Estimates for ideal, clean interfaces

We ran estimated r²SCAN+rVV10 on cubic LaPt2(110) grown on hexagonal MnAs(10-10) and found that its work of separation W_sep is 2.14 J/m².

We ran estimated r²SCAN+rVV10 on rhombohedral Bi3Se4(0001) grown on cubic GaP(111)B (remark: this method failed a lab check: work of separation) and found that its work of separation W_sep is 0.54 J/m².

When cubic BeS(110) grown on cubic SiC2N4(110) is calculated with estimated r²SCAN+rVV10, the work of separation W_sep is 0.38 J/m².

We ran estimated r²SCAN+rVV10 on Immm K2PtS2(011) on Fm-3m Li2Se(110) and found that its work of separation W_sep is 0.33 J/m².

We ran estimated r²SCAN+rVV10 on monoclinic TaS3(10-1) grown on tetragonal MnF2(100) (remark: this method failed a lab check: work of separation) and found that its work of separation W_sep is 0.39 J/m².

We ran estimated r²SCAN+rVV10 on a CuZn(110)/Ti-terminated Ti2AlN(0001) stack (remark: this method has passed no lab check, and failed one on pairs that react) and found that its work of separation W_sep is 4.18 J/m².

When orthorhombic V3B4(001) grown on cubic BaF2(110) is calculated with estimated r²SCAN+rVV10 (remark: this method failed a lab check: work of separation), the work of separation W_sep is 0.88 J/m².

When Cmcm Nb2B3(010) on P63/mmc Ru(0001) is calculated with estimated r²SCAN+rVV10, the work of separation W_sep is 4.81 J/m².